Machine-learning estimates, not calculations

With ML-predicted r²SCAN+rVV10, we obtain for cubic Ge(110) covered by rhombohedral KDyS2(10-14) a work of separation of 0.6 J/m².
With ML-predicted r²SCAN+rVV10, we obtain for orthorhombic Ba2ZnAs2(010) covered by trigonal Li2ZrF6(10-10) a work of separation of 0.6 J/m².
With ML-predicted r²SCAN+rVV10, we obtain for body-centered cubic Ta(111) covered by cubic ScPd3(100) a work of separation of 4.1 J/m².
With ML-predicted r²SCAN+rVV10, we obtain for a NiAl(110)/OsO2(101) (rutile structure) stack (remark: this method has passed no lab check, and failed one on pairs that react) a work of separation of 2.8 J/m².